Machine-learning estimates, not calculations

1. Pt3Sn(111) in contact with VSi2(0001): surrogate r²SCAN+rVV10 (remark: this method has passed no lab check, and failed one on pairs that react) work of separation 3.69 J/m²
2. Fm-3m Al(111)/R-3c InF3(11-20) interface: surrogate r²SCAN+rVV10 (remark: this method failed a lab check: work of separation) work of separation 1.46 J/m²
3. Cmcm Sr2Ta2O7(010)/Pm-3m BaZrO3(100) interface: surrogate r²SCAN+rVV10 work of separation 1.19 J/m²
4. Fm-3m Pt(111) on Pm-3m LaCd(111): surrogate r²SCAN+rVV10 work of separation 3.86 J/m²
5. Fm-3m Co2MnAl(100)/R3m MoS2(0001) interface: surrogate r²SCAN+rVV10 (remark: this method failed a lab check: work of separation) work of separation 1.54 J/m²
6. Fddd RuAl2(101)/P2/c YTaO4(001) interface: surrogate r²SCAN+rVV10 work of separation 1.48 J/m²
7. P4/mmm CoPt(101)/R-3m BaGeF6(11-20) interface: surrogate r²SCAN+rVV10 (remark: this method failed a lab check: work of separation) work of separation 0.37 J/m²
8. Fm-3m Pd(100) on Fd-3m ZrW2(110): surrogate r²SCAN+rVV10 work of separation 5.46 J/m²